Compound  Space group  Method  Static dielectric constant
RaLaAgO<sub>3</sub>  P2<sub>1</sub>/m, no. 11  ML-r²SCAN  15
LaSeBr  P4/nmm, no. 129  ML-r2SCAN and r2SCAN+rVV10  15
Li<sub>11</sub>ZrSb<sub>5</sub>  Cm, no. 8  ML-r²SCAN  17
Ba2Al4Ga2CuO12  P1  ML-r2SCAN and HSE06  10
K<sub>3</sub>LaO<sub>3</sub>  Pm-3m, no. 221  ML-r2SCANh  14
Ta<sub>2</sub>Ni<sub>3</sub>S<sub>8</sub>  Pbam, no. 55  ML-r²SCAN  14
Tl<sub>4</sub>Fe<sub>2</sub>S<sub>5</sub>  P-1, no. 2  ML-r2SCAN+rVV10 and HSE06  23
Ag<sub>2</sub>CdSiO<sub>4</sub>  I-4, no. 82  ML-r²SCAN  12